Estimated by a model fitted to DFT

According to ML-predicted HSE06, the Cd$_\text{Al}$-Mg$_\text{Al}$ associate in zinc-blende AlAs (F-43m, cubic) has a binding energy E$_b$ (Fermi level in the middle of the gap, positive if bound) of -0.37 eV. According to ML-estimated HSE06, the Hf$_\text{In}$-Si$_\text{In}$ associate in Ga1 In1 O4 Zn1 (P2/m, monoclinic) (an ordered alloy) has a binding energy E$_b$ (Hf$_\text{In}^{1+}$ + Si$_\text{In}^{1+}$ → (Hf$_\text{In}$–Si$_\text{In}$)$^{2+}$, positive if bound) of -0.04 eV. At the ML-HSE06 level, the Mo$_\text{W}$-Se$_\text{W}$ associate in 2H-WSe$_2$ shows a binding energy E$_b$ (Mo$_\text{W}^{0}$ + Se$_\text{W}^{2-}$ → (Mo$_\text{W}$–Se$_\text{W}$)$^{2-}$, positive if bound) of -0.05 eV. According to ML-estimated HSE06, the Al$_\text{Si}$-N$_\text{i}$ associate in quartz (SiO$_2$) (P3$_2$21, trigonal) has a binding energy E$_b$ (Al$_\text{Si}^{0}$ + N$_\text{i}^{2+}$ → (Al$_\text{Si}$–N$_\text{i}$)$^{2+}$, positive if bound) of 1.95 eV. According to surrogate HSE06, the In$_\text{Hf}$-V$_\text{Hf}$ associate in Hf1 O4 Zr1 (Pc, monoclinic) (an ordered alloy) has a binding energy E$_b$ (In$_\text{Hf}^{1-}$ + V$_\text{Hf}^{2-}$ → (In$_\text{Hf}$–V$_\text{Hf}$)$^{3-}$, positive if bound) of 0.08 eV. According to ML-estimated HSE06, the Sn$_\text{Al}$-V$_\text{Al}$ associate in alpha-Al$_2$O$_3$ (R-3c, rhombohedral) has a binding energy E$_b$ (Sn$_\text{Al}^{1+}$ + V$_\text{Al}^{3-}$ → (Sn$_\text{Al}$–V$_\text{Al}$)$^{2-}$, positive if bound) of 1.73 eV. According to estimated HSE06, the Fe$_\text{Al}$-Zn$_\text{Al}$ associate in 2H-AlN has a binding energy E$_b$ (Fe$_\text{Al}^{1-}$ + Zn$_\text{Al}^{1-}$ → (Fe$_\text{Al}$–Zn$_\text{Al}$)$^{2-}$, positive if bound) of -0.49 eV. According to ML-estimated HSE06, the Sr$_\text{Hf}$-Cu$_\text{i}$ associate in polar orthorhombic HfO$_2$ (Pca2$_1$, orthorhombic) has a binding energy E$_b$ (neutral defects, positive if bound) of 6.12 eV.